{"compound": "W4I3Cl9O4", "space_group": "P21/c", "method": "ML-HSE06 hybrid DFT", "estimated E_g [eV]": 1.33}
{"compound": "LiSmSe2", "space_group": "I41/amd", "method": "ML-HSE06 hybrid DFT", "remark": "4f levels left out", "estimated E_g [eV]": 2.23}
{"compound": "orthorhombic GaScP₂", "space_group": "Pmc2₁", "method": "an ML model of an optimally tuned hybrid with spin-orbit coupling", "estimated E_g [eV]": 1.48}
{"compound": "NaLaTeSe", "space_group": "R3m", "method": "ML-HSE06 hybrid DFT", "estimated E_g [eV]": 2.27}